# Approximate values from a learned model (not calculations)

| Crystal | Symmetry | Functional | Drude plasma frequency [eV] |
|---|---|---|---|
| Zr3TiBiAuC2 | C2/m | ML-DFT-r2SCAN | 3.05 |